These calculated values have been blurred a little, so none is exact

According to approximate HSE06, the first-neighbour pair formed by Mg occupying one Al site and a vacancy left by a missing O atom in alpha-Al2O3 (space group R-3c) has a binding energy for all-neutral constituents of 4.02 eV.
At the approximate HSE06 level, substitutional S on the Ge sublattice next to an O atom at an interstitial site in germanium shows a binding energy for S_Ge(+2) + O_i(0) → S_Ge–O_i(+2) of 0.51 eV.
At the approximate HSE06 level, substitutional B on the Ga sublattice paired with substitutional Sn on the Ga sublattice in wurtzite GaN (space group P63mc) shows an energy gain upon B_Ga(0) + Sn_Ga(+1) → B_Ga–Sn_Ga(+1) of 0.23 eV.
According to approximate HSE06, C substituting for Si with one Li atom in an interstitial position as its nearest neighbour in α-quartz SiO2 (space group P3221) (remark: C_Si–Li_i can rearrange into a lower defect) has a binding energy of the pair in charge state +1 of 0.04 eV.
According to approximate HSE06, the F_O-Si_Hf complex in monoclinic HfO2 (space group P21/c) has a binding energy (positive if they attract) (between neutral defects) of 1.39 eV.
At the approximate HSE06 level, B on C's site next to interstitial C in 4H-SiC (space group P63mc) (remark: B_C–C_i(+3) has rearranged away from the named sites) shows a complex binding energy for total charge +3 of 5.71 eV.
According to approximate HSE06, substitutional Mg on the Ga sublattice next to interstitial H in zinc-blende GaAs has an equilibrium binding energy at the conduction band's bottom of -0.09 eV.
According to approximate HSE06, substitutional C on the O site directly beside the Y-on-Hf substitution in HfZrO4 (space group Pc) (an ordered alloy) (remark: the host may rearrange around C_O–Y_Hf(+3); the host may rearrange around C_O(+4)) has a binding energy of the +3 complex of 0.86 eV.
According to approximate HSE06, the nearest-neighbour configuration of the Cd_In substitutional defect and S occupying one P site in zinc-blende InP has a binding energy (positive if they attract) (Fermi level at the conduction band's bottom) of 0.74 eV.
At the approximate HSE06 level, the nearest-neighbour pair of the Nb-on-Ti substitution and the H_i defect in rutile TiO2 (space group P42/mnm) (remark: sensitive to the host's soft mode) shows a binding energy evaluated at the host's own trapped electron's level of -0.25 eV.
At the approximate HSE06 level, interstitial F next to a H_i interstitial in InGaZnO4 (space group P2/m) (an ordered alloy) (remark: F_i can rearrange into a lower defect) shows a charge-neutral pair binding energy of 3.38 eV.
According to approximate HSE06, Si on Y's site next to interstitial H in bixbyite Y2O3 (remark: Si_Y–H_i(-2) has rearranged away from the named sites; some electrons of Si_Y(-2) may be the host's own) has a binding energy (positive if they attract) (Fermi level at the conduction band's bottom) of -0.19 eV.
According to approximate HSE06, a nearest-neighbor pair of magnesium on the silicon site and magnesium in place of one silicon atom in beta-Si3N4 (space group P63/m) (remark: the host may rearrange around Mg_Si–Mg_Si(-1)) has a stabilization energy of the pair in Mg_Si(-1) + Mg_Si(0) → Mg_Si–Mg_Si(-1) of 1.05 eV.